* Ba9Nb2Al2Zn13P6 (space group Cmcm): ML-DFT (r2SCAN) bulk modulus B 46 GPa
* Sr3WSi2N6 (space group Cm): ML-DFT (r2SCAN) bulk modulus B 116 GPa
* PbMn8Si15O40 (space group P-1): ML-r2SCAN+U bulk modulus B 136 GPa
* Ta2Nb6Cr2Rh (space group P-1): ML-DFT (r2SCAN) bulk modulus B 190 GPa